the interface of Ba₀.₅Ca₀.₅Hf₀.₂₅Ti₀.₇₅O₃ with LaAlO₃ (substrate: LaAl₀.₅Y₀.₅O₃(001)) was studied in an ML model of a dielectric-dependent hybrid + spin-orbit coupling (remark: this method failed a lab check), where its valence band discontinuity ΔEv (positive if higher in the first layer) equals -0.05 eV.